Machine-learning estimates, not calculations

HfZrO4 [Pc], vacancy left by a missing Zr atom next to a vacancy on the Hf sublattice, an ordered alloy | estimated HSE06 | binding energy of the 0 complex: 1.33 eV
2H-MoS2, Zr_Mo substitutional defect and the H_i defect side by side | ML-HSE06 | charge-conserving binding energy for Zr_Mo(-2) + H_i(+1) → Zr_Mo–H_i(-1): 1.09 eV
polar orthorhombic HfO2 [Pca21], Lu_Hf-Zr_Hf complex | ML-predicted HSE06 (remark: shallow levels aren't counted) | location of ε(+1/0) above the valence band edge: 0.46 eV
InGaZnO4 [P2/m], Be_Ga substitution next to O replacing an In atom, an ordered alloy | ML-predicted HSE06 (remark: shallow levels aren't counted) | location of ε(+1/0) above the valence band edge: 0.91 eV
fluorite CaF2, Te occupying one F site paired with substitutional Ti on the Ca site at nearest-neighbour distance | surrogate HSE06 | association energy for Te_F(+5) + Ti_Ca(+2) → Te_F–Ti_Ca(+7): -1.3 eV
h-BN, B vacancy directly beside Ge on the B sublattice | ML-estimated HSE06 (remark: shallow levels aren't counted) | transition level for +1/0 relative to the VBM: 1.1 eV
monoclinic ZrO2, silver substituting for zirconium paired with a magnesium atom occupying a zirconium site | surrogate HSE06 | defect-pair binding energy for Ag_Zr(-1) + Mg_Zr(0) → Ag_Zr–Mg_Zr(-1): 1.04 eV
α-quartz SiO2, Ga on Si's site next to Na on Si's site | surrogate HSE06 (remark: shallow levels aren't counted) | transition level above valence band (0/-1): 2.21 eV
Y2O3, As on the O site paired with a O vacancy carrying total charge -1, bixbyite | surrogate r2SCAN | kinetic barrier to long-range diffusion: 2.81 eV
4H-SiC, As at a site normally held by C immediately neighbouring an interstitial O atom | estimated HSE06 (remark: shallow levels aren't counted) | transition level above valence band (+1/-1): 1.96 eV
β-Ga2O3, Ge on Ga's site next to Si on O's site | ML-HSE06 (remark: shallow levels aren't counted) | ε(+6/+5) − E_V: 0.38 eV
rock-salt MgO, aluminum substituting for magnesium next to substitutional antimony on the magnesium sublattice | ML-HSE06 (remark: shallow levels aren't counted) | energy of the +2/0 transition above the valence band top: 5.02 eV
WS2 [P63/mmc], Be_int in charge state +2, bulk 2H | surrogate HSE06 | migration energy: 0.6 eV
bixbyite Sc2O3, mobile interstitial Fe, q = 0 | surrogate HSE06 | migration barrier: 0.75 eV
BeO, diffusing N interstitials with charge +3, wurtzite | surrogate r2SCAN | hopping barrier for long-range diffusion: 2.24 eV
theta-Al2O3 [C2/m], P on O's site next to a vacancy of O | surrogate HSE06 (remark: shallow levels aren't counted) | +3/+2 thermodynamic level (from VBM): 1.39 eV
bulk 2H-WSe2, complex of Cl in place of one Se atom and S at a Se site | ML-predicted HSE06 | binding energy (positive if they attract) (Cl_Se(+1) + S_Se(0) → Cl_Se–S_Se(+1)): 0.08 eV
Cu2O, mobile interstitial Au, q = -1, cuprite | estimated HSE06 | energy barrier for diffusion (excluding formation): 0.36 eV
β-Si3N4 [P63/m], B substituting for Si paired with Mn substituting for Si | estimated HSE06 (remark: shallow levels aren't counted) | thermodynamic 0/-1 level above the valence band: 1.87 eV
ZrSiO4 [I41/amd], interstitial Ti [0], zircon-type | ML-predicted HSE06 | energy barrier for diffusion (excluding formation): 0.7 eV
zinc-blende CdTe, 1NN complex of a single K interstitial with Hf at a site normally held by Cd | ML-estimated HSE06 | binding energy in the neutral charge state: 0.19 eV
zinc-blende SiGe [F-43m], Sn substituting for Ge directly beside one Mn atom in an interstitial position, an ordered alloy | ML-estimated HSE06 (remark: shallow levels aren't counted) | ε(+1/0) above the valence band maximum: 0.85 eV
GaP [F-43m], -2 state of vacancy-mediated Re_Ga (V_Ga partner), zinc-blende | ML-estimated r2SCAN | hopping barrier for long-range diffusion: 2.39 eV
carbon (C) [Fd-3m], complex formed by an interstitial vanadium atom and a substitutional Sn dopant | ML-DFT-HSE06 | complex binding energy (isolated defects minus complex) for (Sn_C-vanadium_i)[2+] from Sn_C[0] + vanadium_i[2+]: 0.66 eV